Formula, Space group, System, Method, Remark, Result
mercury zinc telluride (HgZn4Te5), P21, carriers: both, "ML-HSE06 with spin-orbit coupling where it matters, over all directions", -, conduction-band effective mass 0.111 m0
strontium cobalt technetium fluoride (SrCo3Tc4F24), P-1, -, ML-HSE06 hybrid DFT, -, predicted bandgap 2.89 eV
MgGa2/6H-SiC(000-1) stack, -, -, ML-r2SCAN with HSE06 band edges, this method failed a lab check, barrier height Φ_Bn 1.52 eV
BeLi3Ba5As2P3, P2/c, -, ML-r2SCAN+rVV10, -, predicted bandgap 1.09 eV
sodium cobalt sulfide (NaCoS2), R-3m, -, ML-r2SCAN+U, without LO-TO splitting, highest phonon wavenumber at q = 0 (without LO–TO splitting) 362 cm⁻¹
SrPd4Ga2Al intermetallic, R-3m, -, ML-r2SCAN meta-GGA, -, formation energy from the elements -0.74 eV/atom
actinium gallium oxide (Ac3GaO6), Cmc21, (010) face, ML-r2SCAN meta-GGA, -, surface energy γ 0.98 J/m²
sodium phosphide (Na3P7), P212121, "substitutional C impurity at the P site, in the growth that favours it most", ML-r2SCAN with HSE06 band edges, further charges may be stable, formation energy with the Fermi level at midgap 2.05 eV
"tetragonal MgSiAs2(101)/cubic ZnGa2O4(110) heterostructure, fit 2", -, -, ML-r2SCAN+rVV10 with HSE06 band edges, -, E_v(MgSiAs2) - E_v(ZnGa2O4) 2.98 eV
strontium gallium telluride (Sr2Ga2Te5), Cc, (010) face, ML-r2SCAN+rVV10, -, ionization potential 5.07 eV
Y3Sc4Ga7 intermetallic, C2/m, -, ML-r2SCAN meta-GGA, -, plasma energy 2.14 eV
Zn5Te3Se2, I-4m2, interstitial Zn, ML-HSE06 hybrid DFT, further charges may be stable, (+/0) donor level above the valence band 1.51 eV
ScNiAg intermetallic, P-62m, (10-10) face, ML-r2SCAN meta-GGA, -, surface energy γ 1.42 J/m²
Cu(111) in contact with ZnTiO3(0001), -, -, ML-r2SCAN+rVV10 with HSE06 band edges, -, barrier height Φ_Bn 2.17 eV
Ba2Ca9Ge40Pt12Au, Imm2, -, ML-r2SCAN meta-GGA, -, compression modulus 87 GPa
lanthanum platinum telluride (La7Pt2Te2), Imm2, -, ML-r2SCAN meta-GGA, -, predicted bandgap 0.00 eV